Machine-learning estimates for possibly hypothetical materials (not calculations):

[ML-r2SCAN meta-GGA] Y5GaSiTe3 (Cm), (10-1) surface: work function φ = 3.59 eV
[ML-r2SCAN meta-GGA] Ba4V3Zr (R-3m), (01-18) face: work function φ = 2.41 eV